Values estimated by a neural network for real and hypothetical materials.

ML-r2SCAN+rVV10 predicts that a (1 0 0)-oriented surface of Cu2HgSiTe3Se (space group #8) has a direction-averaged surface stress (tensile positive) of 0.18 N/m.